Values estimated by a neural network for known or invented materials

According to ML-r2SCAN+rVV10, a neutral beryllium-site vacancy in Be4O3Se (P-43m) (Be-rich) has a formation enthalpy of 5.3 eV.
According to ML-DFT-PBEsol, a (10-10)-oriented TiCr2V2B4C3 surface (P-6m2) has a surface energy σ of 3.3 J/m2.
According to ML-r2SCAN+rVV10 with HSE06 band edges, trigonal ZrSe2(0001)/trigonal HfS2(0001), fit 2 has a barrier height for holes going from the film to the substrate of 0.9 eV.
According to ML-r2SCAN+U+rVV10, Rb2LiCrBr6 (C2/m) has an estimated E_g of 2.1 eV.
At the ML-r2SCAN with hybrid band edges level, amorphous Ta0.8Si0.2O1.46N0.63 in contact with 1L-WS2 (remark: a learned potential made the glass; this method failed a lab check) shows a barrier height for electrons going from the semiconductor to the insulator of 0.4 eV.
At the ML-r2SCAN+rVV10 level, CuPd(110) bonded to CoSi2(111) (fluorite type) (remark: this method failed a lab check) shows an interface separation energy of 3.7 J/m2.
At the ML-r2SCAN+rVV10 level, amorphous Hf58Zr22Ti20 oxide (remark: a learned potential made the glass) shows a formation energy of -3.6 eV atom⁻¹.
At the ML-r2SCAN with HSE06's shift level, amorphous Ti40Si23Zr20Sr17 oxide (remark: a learned potential made the glass; this method failed a lab check) shows an estimated Tauc band gap of 4.5 eV.
According to ML-BEEF-vdW, on RPBE's structures, a (100)-oriented Zr2FeSb surface (P2_1/m) has an energy of adsorption E_ad of hydrogen at the BEEF-vdW level of -0.7 eV.
According to ML-DFT (r2SCAN), Nd2Al2As3PO16 (P-1) (at 300 K) has a lattice thermal conductivity without isotope scattering of 3.2 W/m-K.
According to ML-DFT (r2SCAN), K3NdSb2O6 (P-3) has a G-modulus of 22 GPa.
According to ML-r2SCAN+rVV10, RuAl(110) bonded to SnO2(110) (rutile type) (remark: this method failed a lab check) has an interface separation energy of 2.0 J/m2.
At the ML-DFT (r2SCAN) level, a film of TiPt3 on 6H-SiC(0001) shows an interface energy of 1.0 J/m2.
At the ML-DFT (r2SCAN) level, CaMo2B6 (Immm) shows a heat of formation of -0.4 eV atom⁻¹.
According to ML-DFT (r2SCAN), MnGa7 (P-43m) has an estimated E_g of 0.0 eV.
According to ML-DFT (r2SCAN), ScHf3N5 (C2/m) has a heat of formation of -1.9 eV atom⁻¹.